Estimates, from a fitted model

compound | ML-estimated Debye θ [K]
BPd | 374
Ge2H2O3 | 281
orthorhombic Tb3Pd4Si6 (Pnma) | 362
Tb0.01La0.99Cu0.97Sb2 | 231
Sr2GeH2O5 | 378
Re2W4Te8 | 148
Mo0.768Ag0.032B1.8N0.2 | 751
YMgCuTe3 | 202
As2Sr3 (C2/m) | 223
Yb2Al3B | 338
La3Zn0.97Mn0.03O | 217
Hf4Pd2O | 184
Mn3O2P2Sr2 | 309
TaRhTe5 | 171
Tm6Al5Ag | 273
Rh0.66Ru0.34 | 507
hexagonal Zn3Ga2Si6O18 (P6/mcc) | 591
HfSi4Ni | 494
N6H5LuO8 | 274
ZrCr5As3 | 388
cubic Fe1.02Au2.98 (Fm-3m) | 179
Cr0.237Mo0.711Al0.954Si1.098 | 566
orthorhombic CaMnLaFeO6 (Pnma) | 503
TiSbTaN3 | 424
Cs0.25Rb0.75MnP | 233
V(SO4)(OCl) | 326
LiNi2Ge | 354
Ce4SbOs | 159
cubic Nb0.38Mo0.62 (Im-3m) | 392
EuIr2 | 216
CeReGe | 215
HfAlCr2 | 379